tetragonal GaZn3Ba2As4 (space group P-4m2) was studied in ML-r2SCAN meta-GGA, where its ⟨ε2^inter⟩ (800–2500 nm) equals 8.4.

Within ML-r2SCAN meta-GGA, Ti6VGa6Ni27Rh12 (space group I4mm) is found to have a ratio of absorption cross-section to particle volume for a small sphere suspended in water at wavelengths of 400 to 700 nm of 10.1 μm²/μm³.